Estimates for ideal, clean interfaces

We ran ML-estimated r2SCAN+rVV10 on Ta(110) on top of LiCl(001) (remark: this method failed a lab check: a work of adhesion's change between two substrates) and found that its work of separation is 0.35 J/m². We ran ML-estimated r2SCAN+rVV10 on the zircon-type YVO₄(100)/monoclinic V₂O₅(001) interface and found that its work of separation is 0.51 J/m². When the cubic LaMg(111)/MAX-phase V₂GaC(0001) interface is calculated with ML-estimated r2SCAN+rVV10, the work of separation is 2.82 J/m². We ran ML-estimated r2SCAN+rVV10 on P-3m1 Sc2C(0001) on P42/mnm IrO2(100) and found that its work of separation is 5.73 J/m².